Surrogate-model predictions

surrogate HSE06 run on Si-I, titanium–gallium defect pair (Ti_Si–Ga_Si) finished: complex binding energy for neutral defects (positive if bound) = 0.41 eV